1. amorphous SiO2/HfO2 with an oxide layer of 50% Ta and 50% Tm: ML-r2SCAN (remark: a learned potential made the glass; this method failed a lab check; the HfO2 is largely crystalline) threshold voltage shift -0.08 V
2. Rb3YBr6 in Fm-3m: ML-r²SCAN+rVV10 CBM effective mass 1.3 mₑ
3. Mg3Er4Si2 in #65, (110) surface: ML-r2SCAN surface energy σ 1.1 J m-2
4. Ga2ZnSe4 in #82, Pd at the Se position (PdSe): ML-r²SCAN with HSE06 band edges (remark: further charges may be stable) acceptor ionization energy (0/−) 1.5 eV
5. CrBa2O5 in #12, Na at an interstitial site (Na_i): an ML model of the study of a defect (r²SCAN, against HSE06's band edges, with one trapped carrier's self-interaction removed) (remark: further charges may be stable) mid-gap defect formation energy in the most favourable chemical-potential limit 0.1 eV
6. orthorhombic NiGe(001)/monoclinic Cu2SnS3(010) interface: ML-r²SCAN+rVV10 with HSE06 band edges (remark: this method failed a lab check) φBn 0.0 eV
7. cubic NaI(110) with a cubic MgSe2(100) overlayer: ML-r²SCAN+rVV10 (remark: this method failed a lab check) work of separation W_sep 0.4 J m-2
8. Sr gate electrode on a-HfSiO4: ML-r2SCAN (remark: a learned potential made the glass) W_sep (unrelaxed) 2.7 J m-2